Surrogate-model predictions

compound  method  remark  result
cubic RbCl(100) with a monoclinic Pt3Si(10-1) overlayer  ML-predicted r²SCAN+rVV10  this method failed a lab check: work of separation  separation work 0.65 J m-2
tetragonal NbTe4(100) with a cubic PrH2(111) overlayer  ML-predicted r²SCAN+rVV10  -  separation work 1.25 J m-2
cubic ZnSe(110) with a cubic SrMg(100) overlayer  ML-predicted r²SCAN+rVV10  this method failed a lab check: work of separation  separation work 1.22 J m-2
Re(0001) on B-ended ZrB2(0001) (aluminium diboride structure)  ML-predicted r²SCAN+rVV10  this method has passed no lab check, and failed one on pairs that react  ideal work of separation (W_sep) 5.89 J m-2
Nb(110) in contact with FeSi-type RhSi(110)  ML-predicted r²SCAN+rVV10  this method has passed no lab check, and failed one on pairs that react  ideal work of separation (W_sep) 3.95 J m-2
tetragonal V3B2(100) with an orthorhombic Cr3C2(101) overlayer  ML-predicted r²SCAN+rVV10  -  separation work 5.35 J m-2
rhombohedral RbHoSe2(0001) with a CrSi2-type TaGe2(0001) overlayer  ML-predicted r²SCAN+rVV10  this method failed a lab check: work of separation  separation work 0.33 J m-2
rhombohedral Fe2O3(10-11) with a body-centered cubic V(110) overlayer  ML-predicted r²SCAN+rVV10  this method failed a lab check: work of separation  separation work 4.07 J m-2
Cmcm CaSO4(001) on I41/amd YPO4(100)  ML-predicted r²SCAN+rVV10  -  separation work 0.58 J m-2
FeB-type TiB(001) with a tetragonal MoSi2(001) overlayer  ML-predicted r²SCAN+rVV10  -  separation work 4.69 J m-2
Fm-3m Ir(110) on P63/mcm Sc5Si3(0001)  ML-predicted r²SCAN+rVV10  -  separation work 5.55 J m-2
mullite-type Bi2Al4O9(001) with a tetragonal Cu2HgGeS4(001) overlayer  ML-predicted r²SCAN+rVV10  -  separation work 0.53 J m-2
A15 Nb3Te(110) with a hexagonal Ti(0001) overlayer  ML-predicted r²SCAN+rVV10  -  separation work 4.7 J m-2
tetragonal PbTiO3(100) with a cubic TaC(100) overlayer  ML-predicted r²SCAN+rVV10  this method failed a lab check: work of separation  separation work 1.56 J m-2
orthorhombic Ba3P4(110) with a tetragonal FePt(001) overlayer  ML-predicted r²SCAN+rVV10  this method failed a lab check: work of separation  separation work 2.21 J m-2
cubic Si(100) with a CsCl-type HoMg(110) overlayer  ML-predicted r²SCAN+rVV10  this method failed a lab check: work of separation  separation work 2.68 J m-2